Values estimated by a neural network (not first-principles results).

crystal, space group, case, theory, remark, result
Ti4Pd, R-3m, (0001) surface, ML-r2SCAN meta-GGA, -, work function φ 3.82 eV
monolayer SnSe on RuO2(110), -, -, ML-r2SCAN+rVV10 with HSE06 band edges, this method failed a lab check, electron barrier height 0.99 eV
monoclinic CoP2 (cobalt diphosphide), P21/c, "Ge incorporated on the P sublattice, in the growth that favours it most", ML-r2SCAN with HSE06 band edges, further charges may be stable, midgap formation energy 0.70 eV
monoclinic BaCa4Ag2, P21/m, -, ML-r2SCAN meta-GGA, -, Drude plasma frequency 2.39 eV
LuGaSe3, Pm, -, ML-r2SCAN meta-GGA, -, ε_∞ (r2SCAN) 6.23
Sc3Ge2, P4/mbm, -, ML-r2SCAN meta-GGA, -, predicted E_gap 0.00 eV
TbInSiO5, Imma, -, ML-r2SCAN meta-GGA, -, enthalpy of formation -2.93 eV/atom
amorphous boron oxynitride (N/(N+O) = 0.7), -, -, ML-r2SCAN+rVV10, a learned potential made the glass, mass density ρ_m 2.30 g/cm³
ZnIn4Te3, C2/m, -, ML-r2SCAN meta-GGA, -, shear modulus G 10.2 GPa
tetragonal La2Zn4GaGe3, P-4m2, "La–Zn antisite pair, charge: 0", ML-r2SCAN meta-GGA, -, E_f (close antisite pair) 3.24 eV
tetragonal Co2W(CN)8, I4/mcm, "neutral vacant W site, W-rich", ML-r2SCAN meta-GGA, -, energy of formation 6.87 eV
amorphous Si0.67B0.26Li0.07O1.765, -, -, ML-r2SCAN with HSE06's shift, a learned potential made the glass; this method failed a lab check, predicted E_g (Tauc) 7.90 eV